crystal  symmetry  case  method  remark  result
AuV2N  R-3m  -  ML-r2SCAN  -  Poisson's ratio σ 0.284
Zn10Be5C3N6  P2  -  ML-r2SCAN shifted to the HSE06 gap  -  constringence 12.4
NaGdGeF8  P4  -  ML-r2SCAN shifted to the HSE06 gap  -  lowest photon energy with direct absorption coefficient α_dir ≥ 10 μm⁻¹ 9.69 eV
Tl3NaSe2  C2/m  -  ML-r2SCAN+rVV10  -  atomisation energy per atom including spin-orbit effects 2.54 eV/atom
Ca2V3Br9  P21  at 300 K  ML-r2SCAN+U  -  median mean free path (MFP) of heat-conducting phonons 14.9 nm
NiCaSrF6  Pnnm  -  ML-r2SCAN+U shifted to the HSE06 gap  -  long-wavelength birefringence 0.0176
BiGaTe  Pnma  -  ML-HSE06  -  estimated smallest direct gap 1.13 eV
YGeSbPdRh  Pm  -  ML-r2SCAN  -  longitudinal wave velocity 4.42 km s⁻¹
Ta3Mn2Co4Ir3  Fm-3m  -  ML-r2SCAN  -  K/G 2.35
Ba2GeS4  Pnma  -  ML-r2SCAN+rVV10 shifted to the HSE06 gap  -  real part of the complex refractive index at 589 nm 2.32
SnFe5Mg6  Immm  -  ML-r2SCAN  -  C_abs/V of a small sphere in water (400–700 nm) 17.3 μm²/μm³
Y6AgGa  Fddd  -  ML-r2SCAN  -  theoretical density 5.17 g/cm^3
Ho4Ge6O17S  P1  -  ML-r2SCANh  4f levels left out  estimated electronic band gap Eg with SOC included 4.10 eV
GaRhNiNb  P-4  -  ML-r2SCAN  -  ρ × λ (worst axis) 33.3 ×10⁻¹⁶ Ω m²
ZrNaBaF7  Pnma  -  ML-r2SCAN  -  r2SCAN Eg w/o SOC 7.13 eV
R3m MoS2(0001) on P63/mmc Li3P(0001)  -  -  ML-r2SCAN+rVV10  -  dipole potential step across the interface 1.66 eV